Rough figures, taken from calculations and perturbed at random

monoclinic HfO2 [P2_1/c], Ti_{Hf}-Mg_{Hf} by approximate HSE -> binding energy E_b for Mg_{Hf} (q = -2) + Ti_{Hf} (q = -1) → (Mg_{Hf}–Ti_{Hf}) (q = -3) (positive = bound) -0.36 eV
h-BN, Si_{B}-Mg_{B} by approximate HSE -> binding energy E_b for Mg_{B} (q = 0) + Si_{B} (q = +1) → (Mg_{B}–Si_{B}) (q = +1) (positive = bound) 0.53 eV
2H-WSe2, Va_{W}-P_{Se} by approximate HSE (remark: P_Se–v_W can rearrange into a lower defect) -> binding energy E_b for P_{Se} (q = -1) + Va_{W} (q = 0) → (P_{Se}–Va_{W}) (q = -1) (positive = bound) 0.17 eV
MgO [Fm-3m], Va_{Mg}-Ti_{Mg} by approximate HSE -> binding energy E_b for neutral pair from neutral constituents (positive = bound) 8.12 eV
4H-SiC [P6_3mc], C_{i}-Cl_{C} by approximate HSE (remark: Cl_C–C_i(0) has rearranged away from the named sites) -> binding energy E_b for neutral pair from neutral constituents (positive = bound) 3.83 eV
quartz (SiO2) [P3_221], Cu_{i}-Al_{Si} by approximate HSE -> binding energy E_b for Al_{Si} (q = -1) + Cu_{i} (q = +1) → (Al_{Si}–Cu_{i}) (q = 0) (positive = bound) 1.26 eV
zinc blende GaAs, Si_{As}-Se_{As} by approximate HSE -> binding energy E_b for Se_{As} (q = +1) + Si_{As} (q = -1) → (Se_{As}–Si_{As}) (q = 0) (positive = bound) 0.36 eV
ordered Hf0.5Zr0.5O2 [Pc], Y_{Hf}-W_{Hf}, compositionally ordered alloy by approximate HSE (remark: some electrons of W_Hf–Y_Hf(-5) may be the host's own; W_Hf–Y_Hf(-5) may not be converged; some electrons of W_Hf(-4) may be the host's own) -> binding energy E_b for W_{Hf} (q = -4) + Y_{Hf} (q = -1) → (W_{Hf}–Y_{Hf}) (q = -5) (positive = bound) 0.12 eV
theta-Al2O3, Va_{O}-Si_{Al} by approximate HSE (remark: Si_Al–v_O(+3) has rearranged away from the named sites) -> binding energy E_b for Si_{Al} (q = +1) + Va_{O} (q = +2) → (Si_{Al}–Va_{O}) (q = +3) (positive = bound) -0.57 eV
beta-Si3N4 [P6_3/m], P_{Si}-P_{Si} by approximate HSE -> binding energy E_b for neutral pair from neutral constituents (positive = bound) 2.59 eV
argutite (GeO2), H_{i}-Sb_{Ge} by approximate HSE -> binding energy E_b for neutral pair from neutral constituents (positive = bound) -0.76 eV
hexagonal GaN, H_{i}-Al_{Ga} by approximate HSE -> binding energy E_b for neutral pair from neutral constituents (positive = bound) -0.41 eV